{"formula": "Na2Si2O5", "sg": "Cmcm", "xc": "ML-r²SCAN", "total (electronic + ionic) dielectric constant": 5.06}
{"formula": "NdLuSc2O6", "sg": "Pmc2_1", "xc": "ML-r²SCAN", "total (electronic + ionic) dielectric constant": 26.7}